Estimated by a model fitted to DFT

* I4/m Ti5Te4(110) on R-3m PdCoO2(0001): surrogate r2SCAN+rVV10 ideal work of separation 3 J/m²
* Sr(111) coating on Ca-terminated CaTiO3(010): surrogate r2SCAN+rVV10 (remark: this method failed a lab check: a work of adhesion's change between two substrates) ideal work of separation 0.7 J/m²